## RaCuSi2O6 (I4/mmm), (001) surface, from the bulk band edges
ML-r2SCAN results
ionization potential: 3.57 eV

## Al₀.₆₅Sc₀.₃₅O₁.₅ glass
an ML model of a learned potential results
ρ_mass: 3.29 g/cm3

## SrCuF4 (I4/mcm), (100) surface, from the bulk band edges
ML-HSE06 results
ionization potential: 9.28 eV

## CdNb2O6 (C2/m), (010) surface, from the bulk band edges
ML-r2SCAN results
ionization potential: 7.32 eV